Neural-network predictions for possibly hypothetical materials:

silicon(111) with an iron germanide overlayer, with segregated S; ML-r2SCAN; interface energy 0.9 J/m²
Cl31 Na1 Re8 S8 Se8 [P1]; ML-HSE06+D3; predicted band gap 2.5 eV
Co1 Mo1 P2 [P63/mmc], neutral Va_{P}, P-rich; ML-r2SCAN+rVV10; defect formation energy 2.6 eV
potassium tin tribromide [R3m], (11-20) face, from the bulk band edges; ML-r2SCAN+rVV10; ionization potential 4.9 eV
Ag1 Ba1 O9 P3 [P212121], Sb_{O}; ML-HSE06 (remark: further charges may be stable); transition level above valence band (0/-1) 2.3 eV
interface of aluminum phosphide with Ga0.1875Al0.8125As on GaAs0.3125Sb0.6875(001); ML-HSE06 + SOC (remark: this method failed a lab check); electron barrier from the first layer into the second 0.4 eV
Rb2PtC2(10-10)/lithium cobalt oxide (0001) heterojunction; ML-r2SCAN+rVV10 with HSE06 band edges; valence offset (film less substrate) 1.7 eV
a-ZrO2–TiO2 (83 mol% ZrO2, 17 mol% TiO2); ML-r2SCAN (remark: a learned potential made the glass); static dielectric constant 25
AlP0.4375Sb0.5625/GaAs0.625Sb0.375 on Zn0.52Cd0.48Se(001); ML-HSE06 + SOC (remark: this method failed a lab check); electron barrier from the first layer into the second -0.2 eV
ordered Hf0.5Ti2.5N4 [Pnma]; ML-HSE06; energy of formation -1.6 eV per atom
R-3 CaSnO3(0001) on Fm-3m Na2S(110); ML-r2SCAN+rVV10 (remark: this method failed a lab check); work of separation 0.8 J/m²
Cs3Ag2O4 [P31c]; ML-r2SCAN; shear modulus 9 GPa
ordered Cs0.25Rb0.75Br [Cmmm], Va_{Cs}; ML-r2SCAN+rVV10 with HSE06 band edges (remark: further charges may be stable); transition level above valence band (0/-1) 1.6 eV
Ce1 F7 Y1 [P21]; ML-HSE06; predicted band gap 4.8 eV
La5Ta3O10 [P-1]; ML-HSE06, on the structure from r2SCAN; electronic permittivity in HSE06 7.2
Co2 Ge5 Mn3 [C2/m], neutral Va_{Ge}, Ge-rich; ML-r2SCAN; defect formation energy 1.3 eV